Estimated by a model fitted to DFT

With ML-hybrid DFT (HSE06), we obtain for Nb on Ti's site next to interstitial Li in anatase TiO2 in I41/amd a binding energy (positive if they attract) (Fermi level at the conduction band's bottom) of -0.12 eV.

Calculations on a Sn vacancy complexed with a Ge substitutional on Sn in alpha-SnO in P4/nmm with surrogate hybrid DFT (HSE06) yield a binding energy (positive if they attract) (Ge_Sn(0) + v_Sn(-2) → Ge_Sn–v_Sn(-2)) of 0.07 eV.

Calculations on La on W's site next to Nb on W's site in 2H-WSe2 in P63/mmc with estimated hybrid DFT (HSE06) (remark: shallow levels aren't counted) yield a transition level above valence band (+1/0) of 0.09 eV.

Calculations on a C substitutional on O complexed with a Ba substitutional on Zr in m-ZrO$_2$ with ML-hybrid DFT (HSE06) (remark: shallow levels aren't counted) yield a transition level above valence band (-2/-4) of 4.21 eV.

With ML-hybrid DFT (HSE06), we obtain for a Si-on-N antisite complexed with a Lu substitutional on Si in β-Si$_3$N$_4$ in P6$_3$/m a binding energy (positive if they attract) (between neutral defects) of 3.59 eV.

With surrogate hybrid DFT (HSE06), we obtain for Cu at an interstitial site complexed with a Sr substitutional on Hf in polar orthorhombic HfO$_2$ in Pca2$_1$ a binding energy (positive if they attract) (Sr_Hf(-2) + Cu_i(-1) → Sr_Hf–Cu_i(-3)) of 0.28 eV.

Calculations on N at an interstitial site complexed with a Sr substitutional on Mg in MgO with estimated hybrid DFT (HSE06) (remark: shallow levels aren't counted) yield a transition level below conduction band (+1/0) of 4.18 eV.

Calculations on a N substitutional on O complexed with an As substitutional on Sc in cubic Sc$_2$O$_3$ in Ia$\bar{3}$ with ML-estimated hybrid DFT (HSE06) yield a binding energy (positive if they attract) (As_Sc(+2) + N_O(-1) → As_Sc–N_O(+1)) of 2.06 eV.

Calculations on Ni at an interstitial site complexed with a C substitutional on Al in alpha-Al$_2$O$_3$ in R$\bar{3}$c with ML-estimated hybrid DFT (HSE06) yield a binding energy (positive if they attract) (C_Al(-1) + Ni_i(0) → C_Al–Ni_i(-1)) of 2.91 eV.

Calculations on H at an interstitial site complexed with Cu at an interstitial site in Si with ML-predicted hybrid DFT (HSE06) yield a binding energy (positive if they attract) (Cu_i(+1) + H_i(+1) → Cu_i–H_i(+2)) of -0.21 eV.

Calculations on Mn at an interstitial site complexed with C at an interstitial site in AlAs with surrogate hybrid DFT (HSE06) yield a binding energy (positive if they attract) (Fermi level at the valence band's top) of 0.18 eV.

With ML-hybrid DFT (HSE06), we obtain for a W substitutional on Hf complexed with a Ba substitutional on Hf in ordered Hf$_{0.5}$Zr$_{0.5}$O$_2$ in Pc (ordered mixed crystal) a binding energy (positive if they attract) (Ba_Hf(-2) + W_Hf(+1) → Ba_Hf–W_Hf(-1)) of 0.59 eV.

With ML-hybrid DFT (HSE06), we obtain for a Ti substitutional on Ga complexed with a Sc substitutional on Ga in GaN a binding energy (positive if they attract) (Sc_Ga(0) + Ti_Ga(+1) → Sc_Ga–Ti_Ga(+1)) of 0.13 eV.

With ML-estimated hybrid DFT (HSE06), we obtain for N on C's site next to Ru on Si's site in 3C-SiC in F-43m a binding energy (positive if they attract) (N_C(+1) + Ru_Si(+2) → N_C–Ru_Si(+3)) of -1.21 eV.

With estimated hybrid DFT (HSE06), we obtain for a P substitutional on O complexed with a Fe substitutional on Ga in β-Ga$_2$O$_3$ in C2/m a binding energy (positive if they attract) (Fe_Ga(0) + P_O(-1) → Fe_Ga–P_O(-1)) of 0.13 eV.

Calculations on a N self-interstitial complexed with an As substitutional on N in AlN with ML-estimated hybrid DFT (HSE06) (remark: shallow levels aren't counted) yield a transition level below conduction band (+2/+1) of 3.98 eV.

Calculations on an O substitutional on S complexed with a Ca substitutional on Mo in 2H-MoS$_2$ with ML-estimated hybrid DFT (HSE06) yield a binding energy (positive if they attract) (Ca_Mo(0) + O_S(0) → Ca_Mo–O_S(0)) of 1.05 eV.

With ML-estimated hybrid DFT (HSE06), we obtain for F at an interstitial site complexed with an Al substitutional on Ga in GaAs a binding energy (positive if they attract) (between neutral defects) of 0.25 eV.

With ML-predicted hybrid DFT (HSE06), we obtain for Cu on Zn's site next to Ni on Zn's site in wurtzite ZnO in P63mc (remark: shallow levels aren't counted) a transition level above valence band (+1/0) of 0.36 eV.

With estimated hybrid DFT (HSE06), we obtain for Hf on In's site next to S on O's site in bixbyite In2O3 in Ia-3 (remark: shallow levels aren't counted) a transition level above valence band (+7/+5) of 0.52 eV.

Calculations on an Y substitutional on Si complexed with a Hf substitutional on Si in alpha-quartz SiO$_2$ with surrogate hybrid DFT (HSE06) yield a binding energy (positive if they attract) (Hf_Si(0) + Y_Si(+1) → Hf_Si–Y_Si(+1)) of 0.75 eV.

With ML-estimated hybrid DFT (HSE06), we obtain for a N substitutional on O complexed with a Mg substitutional on Sn in rutile SnO$_2$ a binding energy (positive if they attract) (Mg_Sn(+1) + N_O(+4) → Mg_Sn–N_O(+5)) of 3.57 eV.

Calculations on a F vacancy complexed with a Sn substitutional on Ca in fluorite CaF$_2$ with ML-predicted hybrid DFT (HSE06) yield a binding energy (positive if they attract) (Sn_Ca(-2) + v_F(-1) → Sn_Ca–v_F(-3)) of 1.44 eV.

Calculations on Cr at an interstitial site complexed with an O substitutional on Si in zinc-blende Si$_{0.5}$Ge$_{0.5}$ (ordered mixed crystal) with estimated hybrid DFT (HSE06) yield a binding energy (positive if they attract) (O_Si(0) + Cr_i(0) → O_Si–Cr_i(0)) of 1.82 eV.